Learned estimates of DFT results for real and hypothetical materials (not simulated directly)

With ML-r2SCAN meta-GGA, we obtain for Sr2RhO5 (strontium rhodium oxide) (space group Pnma) a hole mass of 5.6 m_e. With ML-r2SCAN+rVV10, we obtain for amorphous Mg53Sn39Zr8 oxide (remark: a learned potential made the glass) a Young's modulus of 132 GPa. With ML-r2SCAN meta-GGA, we obtain for NpFe5P3C (space group Pm) a mean linear thermal expansion at 300 K of 10.7 ppm/K. With ML-r2SCAN meta-GGA, we obtain for amorphous Ni50Si27Na23 oxide (remark: a learned potential made the glass) a static dielectric constant of 8.2. Calculations on a-Se-Pb-B (25 at.% Pb and 6 at.% B, balance Se) with ML-r2SCAN meta-GGA (remark: a learned potential made the glass) yield a static dielectric constant of 20.5. Calculations on WRh3 on AlN (10-10) with ML-r2SCAN with HSE06 band edges (remark: this method failed a lab check) yield an electron barrier of 3.04 eV. Calculations on a-Bi-Zr-Nb-O (cation ratio Bi:Zr:Nb = 50:38:12) with ML-r2SCAN meta-GGA (remark: a learned potential made the glass) yield a static dielectric constant of 25.9. With an ML model of the study of a defect (r2SCAN, against HSE06's band edges), we obtain for an Al atom occupying a Sn lattice site in ZnRh2SnO6 (zinc rhodium tin oxide) (space group Cm) (remark: further charges may be stable) a defect's formation energy in mid-gap, under the growth that favours it of 0.24 eV. Calculations on a-K-Y-Si-O (cation ratio K:Y:Si = 41:35:24) with ML-r2SCAN meta-GGA (remark: a learned potential made the glass) yield a static dielectric constant of 10.6. Calculations on a neutral O vacancy in Ca3GeO (space group Pm-3m) (O-rich limit) with ML-r2SCAN meta-GGA yield a formation energy of 7.31 eV. Calculations on Y on Ti's site in BiHf16Ti5O44 (space group P1) (in the growth that favours it most) with ML-r2SCAN with HSE06 band edges (remark: further charges may be stable) yield a formation energy with Fermi level in mid gap of 1.01 eV. With ML-r2SCAN+U, we obtain for Au4MoO5 (space group P21) (remark: without LO-TO splitting) a highest zone-center phonon of 835 cm-1. With ML-r2SCAN+rVV10, we obtain for MnIn2I8 (space group C2/m) (remark: without LO-TO splitting) a highest zone-center phonon of 197 cm-1. Calculations on B6H12MnN8O4 (space group P-1) with ML-r2SCAN+rVV10 and HSE06 yield a static dielectric constant of 4.51. With ML-r2SCAN meta-GGA, we obtain for amorphous Ti77Pd17Ca6 (remark: a learned potential made the glass) a density of 5.35 g/cm³. Calculations on a Ge atom occupying a Se lattice site in InSiSe3 (space group C2/m) (growth conditions giving the lowest defect formation energy) with ML-r2SCAN+rVV10 with HSE06 band edges (remark: further charges may be stable) yield a formation energy with Fermi level in mid gap of 1.52 eV.